Neural-network predictions for materials that may not exist:

Formula  Space group  Functional  Remark  Highest optical phonon frequency at Γ [cm-1]
Zn5FeSe8  F-43m  ML-r²SCAN+U  without LO-TO splitting  247
Fr2LiNbS4  P-1  ML-r²SCAN+rVV10  without LO-TO splitting  475
Li2BaGeS4  I-42m  ML-DFT (r2SCAN)  without LO-TO splitting  397
CsNaFe2Br8  P-1  ML-r²SCAN+U+rVV10  without LO-TO splitting  294
Tl2MnSnS4  I-42m  ML-DFT (r2SCAN)  without LO-TO splitting  340
MnSb2TeS3  Fmm2  ML-r²SCAN+U  without LO-TO splitting  296
Ni5H16C10O2  P-1  ML-r²SCAN+U  without LO-TO splitting  3199
Pb2ZrIrO6  P4mm  ML-PBE0  without LO-TO splitting  804
SrPuAs2  P4/nmm  ML-DFT (r2SCAN)  without LO-TO splitting  189
BaCl2·2H2O  C2/m  ML-r²SCAN+rVV10  without LO-TO splitting  3676
Fe2I5Br  P1  ML-r²SCAN+U+rVV10  without LO-TO splitting  255
Cs2FeRu2Au4Se8  C2/c  ML-r²SCAN+rVV10  without LO-TO splitting  295
MgNp(PO4)2  C2/c  ML-DFT (r2SCAN)  without LO-TO splitting  1146
Mn5B6  Cmmm  ML-DFT (r2SCAN)  without LO-TO splitting  894
CaAg2PbF8  P2/m  ML-DFT (r2SCAN)  without LO-TO splitting  455
Lu4Ta12O35Se  Cm  ML-DFT (r2SCAN)  without LO-TO splitting  938
CoFeAs4O12  C2/c  ML-r²SCAN+U  without LO-TO splitting  938
Na3SnPb2I3O18  P6322  ML-DFT (r2SCAN)  without LO-TO splitting  765
TlLa3O6  R-3  ML-DFT (r2SCAN)  without LO-TO splitting  540
SrPd2O2  I41/amd  ML-DFT (r2SCAN)  without LO-TO splitting  610
Sc5Al9  P-62m  ML-DFT (r2SCAN)  without LO-TO splitting  374
Rb2YBiTe4  P2/m  ML-r²SCAN+rVV10  without LO-TO splitting  161
HgCd4Te5  I-4  ML-DFT (r2SCAN)  without LO-TO splitting  151
RuVO4  I41md  ML-DFT (r2SCAN)  without LO-TO splitting  766
BaMnO2Se  Pm  ML-r²SCAN+U  without LO-TO splitting  662
LaTh6N9  Cmcm  ML-DFT (r2SCAN)  without LO-TO splitting  640
Ca2VWO6  P21/c  ML-r²SCAN+U  without LO-TO splitting  757
SrMoO4 (strontium molybdate)  Cmc21  ML-r²SCANh  without LO-TO splitting  921
MnTi2GeO6  R3  ML-r²SCAN+U  without LO-TO splitting  675
Ag5PdF8  I-4  ML-DFT (r2SCAN)  without LO-TO splitting  457
AlVSbO6  P42nm  ML-r²SCAN+U  without LO-TO splitting  817
Cs4Na2V2ZnH2O8  P-1  ML-hybrid DFT (HSE06)  without LO-TO splitting  1948